Estimates for ideal, clean interfaces

Within ML-r²SCAN+rVV10, cubic TaIr3(110) on a cubic Mo3Ge(110) substrate is found to have a work of separation of 6.22 J m-2.

Sr(001) on TaN-ended TaN(11−21) (ε-TaN structure) was studied in ML-r²SCAN+rVV10 (remark: this method has passed no lab check, and failed one on pairs that react), where its work of separation equals 1.87 J m-2.

Fddd TiSi2(010) on Fm-3m Co(100) was studied in ML-r²SCAN+rVV10, where its work of separation equals 4.39 J m-2.

orthorhombic FeAl6(001) on a cubic YMg(110) substrate was studied in ML-r²SCAN+rVV10, where its work of separation equals 2.37 J m-2.